| Crystal | Space group | Theory | Electron effective mass [m_e] |
|---|---|---|---|
| Zr4BrN4Cl3 | P-1 | ML-r²SCAN+rVV10 | 1.04 |
| BaSO4 | P21/c | ML-r²SCAN | 0.51 |
| KSr3TaO6 | R-3c | ML-r²SCAN | 1.20 |
| Ca2Mg2Nb2MoO12 | C2 | ML-r²SCAN | 6.4 |
| NaCuMgF6 | P-31c | ML-r²SCAN | 42 |
| Lu3I2BrO3 | P-3 | ML-r²SCAN+rVV10 | 1.16 |
| KScTi2O6 | P21/c | ML-r²SCAN | 4.4 |
| K2LiAsSe4 | I-4 | ML-r²SCAN+rVV10 | 0.75 |